Estimates, from a fitted model

Columns: ML-estimated coefficient of thermal conductivity [W m⁻¹ K⁻¹]; ML-estimated enthalpy of formation [eV/atom]; ML-estimated volume per atom V₀ [Å³]
LaGaSb is 7.1 -0.93 27.0
Fe0.48Mn0.52Se (Fm-3m) is 2.36 -0.59 20.6
CaPO3 is 3.29 -3.02 13.34
KSbTe2 is 0.80 -0.56 35.5
Ta2NiS6 is 8.4 -0.94 18.94
V2Dy7Te2 is 1.46 -0.60 26.5
Rb2Zn3O4 is 2.81 -1.68 15.49
SrBPbS3F is 1.01 -1.59 21.5
Li9BiTe6 is 0.89 -0.93 24.3
Zr1.12Rh0.98Sb0.54Ge0.36 is 6.3 -0.97 18.14
Pr3Al5O12 is 7.7 -3.61 11.54
Mg0.96Cd0.04Zn2As2 is 2.03 -0.45 19.62
BaZrSe3 is 0.79 -1.89 27.6
KAg2I3 is 0.187 -0.76 36.0
Ag4Bi3S6SbSe2 is 0.279 -0.28 23.3
TmSbRu is 11.7 -0.78 20.7